## NiMgAs (P-62m), neutral Ni vacancy, Ni-rich
ML-r²SCAN results
formation energy E_f: 0.28 eV